compound & theory & result \\
\hline
monoclinic Ga2O3(100)/tetragonal AlInAs2(100) [zincblende (110)] heterojunction & ML-r2SCAN+rVV10 with HSE06 band edges & VBO (Ga2O3 relative to AlInAs2) -3.17 eV \\
trirutile-type MgTa2O6(101)/monoclinic PbTi3O7(100) heterojunction & ML-r2SCAN+rVV10 with HSE06 band edges & VBO (MgTa2O6 relative to PbTi3O7) -1.05 eV \\
Fm-3m CsH(100) on Fd-3m Si(110), fit 3 & ML-r2SCAN+rVV10 with HSE06 band edges & VBO (CsH relative to Si) 0.16 eV \\
cubic Y2Ti2O7(100)/trirutile-type MgTa2O6(100) heterojunction & ML-r2SCAN+rVV10 with HSE06 band edges & VBO (Y2Ti2O7 relative to MgTa2O6) 0.00 eV \\